{"compound": "CoTiP", "space_group": "Pnma", "system": "paired Co-on-Ti and Ti-on-Co antisites, charge: 0", "method": "ML-r²SCAN", "site-exchange energy for two neighboring atoms [eV]": 3.6}
{"compound": "CoBa2SbO6", "space_group": "I4/mmm", "method": "ML-r2SCAN+U", "rigidity modulus [GPa]": 80}
{"compound": "GaNiHf2", "space_group": "P4/mmm", "method": "ML-r²SCAN", "formation energy per atom [eV atom⁻¹]": -0.4}
{"compound": "RaTl2S2 (01-12) surface", "space_group": "R-3m", "method": "ML-r2SCAN+rVV10", "ionisation energy [eV]": 4.1}